Output of a DFT surrogate for known or invented materials.

[ML-r2SCAN meta-GGA] Si (001)/ScAg4 interface, with Sb segregation: interfacial energy γ = 0.61 J m-2
[ML-r2SCAN+rVV10] InTa8F (P4/mmm): formation energy from the elements = -0.30 eV per atom
[ML-r2SCAN+rVV10 with HSE06 band edges] ML MoS2 on a VS2 electrode (remark: this method failed a lab check): Φ_Bn = 1.34 eV
[ML-r2SCAN+rVV10 with HSE06 band edges] ordered Ca3BiAs0.5P0.5 (P21/c), gold-on-calcium substitution (Au_{Ca}) (remark: further charges may be stable): (-1/0) CTL above the VBM = 0.45 eV
[ML-r2SCAN+rVV10 with HSE06 band edges] ML SnSe on a RuO2 (110) electrode (remark: this method failed a lab check): Φ_Bn = 0.99 eV
[ML-r2SCAN+rVV10] Sr3O6S (Ccce), (112) face, from the bulk band edges: ionisation energy = 3.75 eV
[ML-r2SCAN meta-GGA] α-chromium metal, dilute S solute: solution energy referenced to the solute's elemental chemical potential = 1.29 eV
[ML-r2SCAN with hybrid band edges] Ge/a-Al0.8Ho0.2O1.5 interface (remark: a learned potential made the glass; this method failed a lab check; 4f levels left out): CBO (barrier for electrons) = 2.83 eV